Rough figures, taken from calculations and perturbed at random

1. wurtzite GaN, single Cd atom replacing Ga immediately neighbouring Mn substituting for Ga: approximate HSE06 stabilization energy of the pair in Cd_Ga(-1) + Mn_Ga(+1) → Cd_Ga–Mn_Ga(0) 1.23 eV